Properties predicted by machine learning for materials that may not exist (not first-principles results)

Compound  Symmetry  Theory  Highest phonon frequency [cm-1]
BeMnSe2  C2/m  ML-r²SCAN  538
ordered SrTe0.5S0.5  I-42d  ML-r²SCAN+rVV10  258
Ag2MnSiO4  I-4  ML-r²SCAN  935
YSbSF4  Cm  ML-r²SCAN  554